## NdInWO6 [P-31c]
ML-r2SCAN meta-GGA results
strongest infrared line's intensity: 2992 km/mol

## LaCu3Ga4O12 [Im-3]
ML-r2SCAN+U and PBEsol+U results
strongest infrared line's intensity: 6638 km/mol